| crystal | symmetry | theory | result |
|---|---|---|---|
| NiCu9Au2 | No. 2 | ML-r2SCAN meta-GGA | cohesive energy 3.89 eV atom⁻¹ |
| Sr2IrAu3Ga4 | No. 115 | ML-r2SCAN+rVV10 | unscreened Drude plasma energy 4.57 eV |